- Gd3AsO7 (space group Pnma): ML-r2SCAN, averaged at 300 K, over all directions average hole effective mass 2.62 mₑ
- MoRh on amorphous Al2O3: ML-DFT-r2SCAN (remark: a learned potential made the glass) unrelaxed W_sep 1.91 J m-2
- RbNdS2(0001) [R-3m]/ScTaO4(010) [P2/c]: ML-r2SCAN+rVV10 (remark: this method failed a lab check) separation work 0.19 J m-2
- Sr4Ge2Se5 (space group P-3): ML-optB86b-vdW estimated band gap Eg 0.58 eV
- GaP/Ga0.3125Al0.6875As heterojunction, strained to GaP0.625Sb0.375 (110): ML-HSE06 + spin-orbit coupling (remark: this method failed a lab check) valence band discontinuity ΔEv (positive if higher in GaP) 0.08 eV
- Ge13Mg5 (11-2) surface (space group C2/m): ML-RPBE ΔE_H (RPBE) -0.18 eV
- amorphous Fe88B8P4: ML-DFT-r2SCAN (remark: a learned potential made the glass) density ρ 7.41 g/cm^3
- film of largely disordered PtY on amorphous HfO2, interfacial oxygen 4.5 nm⁻²: ML-DFT-r2SCAN (remark: a learned potential made the glass) unrelaxed W_sep 3.74 J m-2
- In0.375Al0.625P0.9375Sb0.0625/Ga0.9375In0.0625As heterojunction, strained to GaAs (001): ML-HSE06 + spin-orbit coupling (remark: this method failed a lab check) conduction band discontinuity ΔEc (positive if higher in In0.0625Ga0.9375As) -0.17 eV
- InAlSe3 (010) surface (space group C2/m): ML-r2SCAN+rVV10 valence band maximum below the vacuum level 5.98 eV
- amorphous Fe72Mg28 oxynitride with 59% N: ML-r2SCAN+rVV10 (remark: a learned potential made the glass) density ρ 4.64 g/cm^3
- Ba2RhPtGa (space group Pmmm): ML-DFT-r2SCAN estimated band gap Eg 0.00 eV